Machine-learning estimates for real and hypothetical materials (not simulated directly)

Zr3Ru (Pnma) by ML-r²SCAN → position of the lowest plasmon resonance 15.2 eV